Estimates for ideal, clean interfaces

[ML-estimated r²SCAN+rVV10] film of Nb4AlC3(0001) (P63/mmc) on CuGaS2(101) (I-42d) (remark: this method failed a lab check: work of separation): ideal work of separation = 2.56 J/m2
[ML-estimated r²SCAN+rVV10] Pn-3m SiC2N4(100) on Fm-3m LiI(100): ideal work of separation = 0.34 J/m2